compound, space group, system, theory, remark, result
TiMgNi₂Zn₂, P-3m1, -, ML-r2SCAN, -, shear modulus 49 GPa
Ac₄Sc₄GaN₉, P2₁, "(1 0 0) surface plane, from the bulk band edges", ML-HSE06, -, ionization potential 3.30 eV
CdSe/AlSb grown on GaSb(001), -, -, ML-HSE06 with spin–orbit coupling, this method failed a lab check, hole barrier from the first layer into the second -1.17 eV
K2NiAs2O7, P42/mnm, -, ML-r2SCAN, -, hole mass 11.9 m_e
Mg6N, C2/m, -, ML-r2SCAN, -, shear modulus 29.8 GPa
Au₂HfO₅, P-1, -, ML-r2SCAN, -, electron effective mass 1.77 m_e
Hf2SiS, R-3m, (10-17) surface, ML-PBEsol, -, work function 3.92 eV
HoPdAl, Pnma, (101) surface, ML-r2SCAN, -, work function 3.22 eV
"crystalline NiHf/amorphous HfO₂, with 4.5 O/nm² at the interface", -, -, ML-r2SCAN, a learned potential made the glass; this method failed a lab check, effective work function 3.70 eV
TiNb₁₄Mo, Cmmm, -, ML-r2SCAN, -, formation energy 0.00 eV/atom
AgCuZrS₃, Cmcm, -, ML-r2SCAN, -, formation energy -1.00 eV/atom
xenotime terbium orthophosphate, -, -, "ML-r²SCAN, quasi-harmonic to first order", -, mean linear thermal expansion at 300 K by r2SCAN 4.4 10⁻⁶/K
NaTaZnO₂(SO₄), Pnma, -, ML-PBEsol, -, predicted band gap 3.32 eV
Sr₅Zn₆Cu₂Bi₁₀, R-3m, -, ML-HSE06, -, predicted band gap 0.00 eV
Al, Fm-3m, dilute Sn solute, ML-r2SCAN, -, heat of solution from its element 1.14 eV
diniobium nitride, P-3m1, -, ML-r²SCAN+rVV10, -, bulk modulus 264 GPa
Mn₆V₂Bi₅S₂O₁₆, P-1, -, ML-r2SCAN, -, bulk modulus 59 GPa
K₄NdDy₃Te₈, R-3m, (0001) surface plane, ML-r²SCAN+rVV10, 4f levels left out, ionization potential 2.03 eV
Li₁₄Al₇WO₃₁, R3, -, ML-r²SCAN+U, -, bulk modulus 100 GPa
AgGa₃Sb₂Te₂, P-4m2, "Sb on the Te site (Sb_{Te}), growth conditions giving the lowest defect formation energy", ML-r²SCAN+rVV10 with HSE06 band edges, further charges may be stable, formation energy with Fermi level in mid gap 0.34 eV
R-3m As(0001)/Fm-3m Xe(111) interface, -, -, ML-r²SCAN+rVV10 with HSE06 band edges, this method failed a lab check, electron barrier 3.28 eV
Ag₂CoCl₄, Cmmm, -, ML-r²SCAN+U, -, electron effective mass 10.1 m_e
Sc6Ni7Pd16, Fm-3m, -, ML-r2SCAN, -, bulk modulus 159 GPa
In0.1875Al0.8125As0.6875P0.3125/In0.0625Al0.9375As0.1875Sb0.8125 on GaAs(001), -, -, ML-HSE06 with spin–orbit coupling, this method failed a lab check, electron barrier from the first layer into the second -0.11 eV
Sr₉Cu₂Zn₄O₁₄, C2/m, Li atom occupying a Sr lattice site (Li_{Sr}), ML-HSE06, further charges may be stable, transition level above valence band (0/-1) 0.74 eV
Ru3Pt6Ga, Ima2, -, ML-r2SCAN, -, plasma frequency 3.32 eV
P42/mnm TaO2(110) on C2/c NdNbO4(010), -, -, ML-r²SCAN+rVV10 with HSE06 band edges, this method failed a lab check; 4f levels left out, electron barrier 0.68 eV
Sr3CeScV2ReO14, P-1, -, ML-PBEsol, -, shear modulus 83 GPa
K₂In₆Sn₂Hg₃Po₉, R-3m, -, ML-r²SCAN+rVV10, -, plasma frequency 1.28 eV
MgSe/GaAs0.8125Sb0.1875 on GaAs(001), -, -, ML-HSE06 with spin–orbit coupling, this method failed a lab check, electron barrier from the first layer into the second -0.39 eV
Fm-3m Co(111)/F-43m GaP(111)B interface, -, -, ML-r²SCAN+rVV10 with HSE06 band edges, this method failed a lab check, electron barrier 1.40 eV
La₄PdCu₃, P2/c, (1 1 -1) surface plane, ML-RPBE, -, adsorption energy of CO by RPBE -1.63 eV